BeCdPb2As4 in P21/m by ML-r2SCAN+rVV10 → E$_f$ -0.07 eV/atom
TeH$_{15}$C$_{29}$O$_2$F$_5$ in P2$_1$/c, No. 14 by ML-r2SCAN+rVV10 → hole effective mass 2.51 mₑ
BaF$_2$(110)/Ge(110) junction by ML-r2SCAN+rVV10 with HSE06 band edges → valence band offset ΔE$_v$ (positive if lower in Ge) -5.87 eV
Li3Mn3Al2 in P-3m1, (0001) surface by ML-r2SCAN → E$_{surf}$ 0.81 J/m^2
TiN(110)–1L PbI$_2$ interface by ML-r2SCAN+rVV10 with HSE06 band edges (remark: this method failed a lab check) → n-type Schottky barrier 0.61 eV
WNi$_4$/CdZnTe$_2$(001) stack by ML-r2SCAN with HSE06 band edges (remark: this method failed a lab check) → n-type Schottky barrier 0.90 eV
Ni$_3$Sn$_4$(001)/RbBr(100), lattice match 3 by ML-r2SCAN+rVV10 with HSE06 band edges (remark: this method failed a lab check) → n-type Schottky barrier 2.17 eV
RuRe$_5$B$_2$ in Amm2, No. 38, (104)-oriented surface by ML-r2SCAN → workfunction 5.00 eV
Fe$_4$Nb$_5$P$_4$ in I4/m, No. 87 by ML-r2SCAN, quasi-harmonic to first order → direction-averaged linear expansion coefficient α$_L$(300 K) computed with the r2SCAN functional 7.8 ppm/°C
X2 oxyorthosilicate-structured Y$_2$SiO$_5$(001) covered by Cu$_3$Au(111) by ML-r2SCAN+rVV10 (remark: this method failed a lab check) → work of separation 0.91 J/m^2
HgCd$_2$CaO$_4$ in Cm, No. 8, (010)-oriented surface by ML-r2SCAN+rVV10 → IP 5.18 eV
MnMg$_6$CuO$_8$ in P4/mmm, No. 123 by ML-r2SCAN+U → ω$_p$ 1.75 eV
Pu3Ni2CuAl3 in P-62m by ML-r2SCAN → ω$_p$ 1.76 eV
YRhLu in Pnma, No. 62 by ML-r2SCAN → estimated E$_g$ 0.00 eV
amorphous Cu69Ge12Al19 by ML-r2SCAN (remark: a learned potential made the glass) → mass density (ρ) 7.24 g/cm³
ZnY$_4$S$_3$ in Pm$\bar{3}$m, No. 221, neutral sulfur vacancy, S-rich by ML-r2SCAN → energy of formation 5.11 eV